Neural-network predictions for materials that may not exist:

When RuErBa2S6 in Fm-3m is calculated with ML-r²SCAN and HSE06, the static εr is 29.7.
When amorphous S45Sn12Se43 is calculated with ML-r2SCAN (remark: a learned potential made the glass), the static dielectric constant ε0 is 7.8.